These calculated values have been blurred a little, so none is exact

approximate hybrid DFT (HSE06) run on gallium monoarsenide (GaAs), pair made of antisite As on the Ga sublattice and a substitutional Cu impurity at the Ga site finished: binding energy (positive if bound) for As_Ga^+1 + Cu_Ga^-2 → (As_Ga–Cu_Ga)^-1 = 0.73 eV
approximate hybrid DFT (HSE06) run on monoclinic zirconium(IV) oxide, pair made of a substitutional Mg impurity at the Zr site and a substitutional Si impurity at the Zr site (remark: the host may rearrange around Mg_Zr–Si_Zr(0)) finished: binding energy (positive if bound) for Mg_Zr^0 + Si_Zr^0 → (Mg_Zr–Si_Zr)^0 = 0.7 eV
approximate hybrid DFT (HSE06) run on monoclinic hafnium(IV) oxide, pair made of a substitutional Ca impurity at the Hf site and interstitial H (remark: the host may rearrange around Ca_Hf–H_i(+2); the host may rearrange around Ca_Hf(0)) finished: binding energy (positive if bound) for Fermi level at the host's own trapped hole's level = 0.25 eV
approximate hybrid DFT (HSE06) run on α-quartz SiO2 (P3221), vacancy of Si next to interstitial Li (remark: the host may rearrange around v_Si–Li_i(0)) finished: binding energy (positive if bound) for V_Si^-1 + Li_i^+1 → (V_Si–Li_i)^0 = 2.59 eV
approximate hybrid DFT (HSE06) run on 4H-carborundum, pair made of a substitutional Sc impurity at the Si site and a vacancy on the Si sublattice (remark: Sc_Si–v_Si(0) can rearrange into a lower defect; the host may rearrange around Sc_Si–v_Si(0); Sc_Si–v_Si can rearrange into a lower defect; v_Si can rearrange into a lower defect) finished: binding energy (positive if bound) for Fermi energy at the valence band edge = 1.14 eV
approximate hybrid DFT (HSE06) run on α-Al2O3 (R-3c), C on O's site next to a vacancy of O (remark: the host may rearrange around C_O–v_O(-2)) finished: binding energy (positive if bound) for C_O^-2 + V_O^0 → (C_O–V_O)^-2 = 0.72 eV
approximate hybrid DFT (HSE06) run on diamond (carbon), pair made of a substitutional As atom and a substitutional O atom (remark: As_C–O_C(-1) is lower with its parts further apart) finished: binding energy (positive if bound) for As_C^0 + O_C^-1 → (As_C–O_C)^-1 = 5.35 eV
approximate hybrid DFT (HSE06) run on aluminium nitride (AlN), pair made of a substitutional Zn impurity at the Al site and a vacancy on the Al sublattice (remark: Zn_Al–v_Al can rearrange into a lower defect; v_Al can rearrange into a lower defect) finished: binding energy (positive if bound) for neutral pair from neutral constituents = 0.84 eV
approximate hybrid DFT (HSE06) run on zinc telluride (ZnTe), pair made of a substitutional Al impurity at the Zn site and a vacancy on the Zn sublattice finished: binding energy (positive if bound) for Al_Zn^+1 + V_Zn^-1 → (Al_Zn–V_Zn)^0 = 0.07 eV
approximate hybrid DFT (HSE06) run on beta-trisilicon tetranitride, pair made of a substitutional Ge impurity at the Si site and a vacancy on the Si sublattice (remark: Ge_Si–v_Si(-4) may not be converged; Ge_Si–v_Si can rearrange into a lower defect; v_Si(-4) may not be converged; v_Si can rearrange into a lower defect) finished: binding energy (positive if bound) for Ge_Si^0 + V_Si^-4 → (Ge_Si–V_Si)^-4 = 0.19 eV
approximate hybrid DFT (HSE06) run on elemental silicon (Si), pair made of a substitutional Al atom and a substitutional Ga atom finished: binding energy (positive if bound) for Al_Si^-1 + Ga_Si^-1 → (Al_Si–Ga_Si)^-2 = -0.29 eV
approximate hybrid DFT (HSE06) run on wurtzite BeO (P63mc), interstitial H next to interstitial H finished: binding energy (positive if bound) for H_i^-1 + H_i^-1 → (H_i–H_i)^-2 = 0.16 eV
approximate hybrid DFT (HSE06) run on disilicon dinitride oxide (Si2N2O) (Cmc21), pair made of a substitutional Al impurity at the Si site and antisite N on the O sublattice finished: binding energy (positive if bound) for neutral pair from neutral constituents = 0.67 eV
approximate hybrid DFT (HSE06) run on indium gallium zinc oxide (InGaZnO4) (P2/m), pair made of a substitutional F impurity at the O site and interstitial F, an ordered alloy (remark: F_i can rearrange into a lower defect) finished: binding energy (positive if bound) for neutral pair from neutral constituents = 2.53 eV
approximate hybrid DFT (HSE06) run on bixbyite diindium trioxide, pair made of a substitutional Mg impurity at the In site and a vacancy on the In sublattice finished: binding energy (positive if bound) for neutral pair from neutral constituents = 0.84 eV
approximate hybrid DFT (HSE06) run on zinc monoxide (ZnO), pair made of a vacancy on the Zn sublattice and a vacancy on the Zn sublattice finished: binding energy (positive if bound) for V_Zn^-2 + V_Zn^-1 → (V_Zn–V_Zn)^-3 = 0.43 eV
approximate hybrid DFT (HSE06) run on gallium mononitride (GaN), pair made of a substitutional B impurity at the Ga site and a substitutional Be impurity at the Ga site finished: binding energy (positive if bound) for Fermi energy at mid-gap = -0.28 eV
approximate hybrid DFT (HSE06) run on CuAu-type In0.5Ga0.5As, pair made of a substitutional Be impurity at the Ga site and a substitutional Te impurity at the As site, an ordered alloy finished: binding energy (positive if bound) for Be_Ga^-1 + Te_As^+1 → (Be_Ga–Te_As)^0 = 0.3 eV
approximate hybrid DFT (HSE06) run on HfZrO4 (Pc), Al on Zr's site next to Ti on Hf's site, an ordered alloy finished: binding energy (positive if bound) for Al_Zr^0 + Ti_Hf^0 → (Al_Zr–Ti_Hf)^0 = 0.28 eV
approximate hybrid DFT (HSE06) run on cubic Sc2O3 (Ia-3), F on O's site next to a vacancy of O finished: binding energy (positive if bound) for F_O^-1 + V_O^0 → (F_O–V_O)^-1 = 0.71 eV
approximate hybrid DFT (HSE06) run on h-boron nitride (P63/mmc), pair made of a substitutional Al impurity at the B site and antisite N on the B sublattice (remark: some electrons of Al_B–N_B(-2) may be the host's own; the host may rearrange around Al_B–N_B(-2); some electrons of Al_B(-2) may be the host's own) finished: binding energy (positive if bound) for Al_B^-2 + N_B^0 → (Al_B–N_B)^-2 = 0.73 eV
approximate hybrid DFT (HSE06) run on β-gallium sesquioxide (C2/m), pair made of a substitutional Ca impurity at the Ga site and a vacancy on the Ga sublattice (remark: Ca_Ga–v_Ga(0) can rearrange into a lower defect; Ca_Ga–v_Ga can rearrange into a lower defect; v_Ga(+1) can rearrange into a lower defect; the host may rearrange around v_Ga(+1); v_Ga can rearrange into a lower defect) finished: binding energy (positive if bound) for Ca_Ga^-1 + V_Ga^+1 → (Ca_Ga–V_Ga)^0 = 0.79 eV
approximate hybrid DFT (HSE06) run on germanium (Ge), pair made of a substitutional Ga atom and interstitial H finished: binding energy (positive if bound) for Fermi energy at the valence band edge = 0.61 eV
approximate hybrid DFT (HSE06) run on hexagonal La2O3 (P-3m1), Zr on La's site next to interstitial O (remark: a level of Zr_La(0) may be missing) finished: binding energy (positive if bound) for neutral pair from neutral constituents = 2.29 eV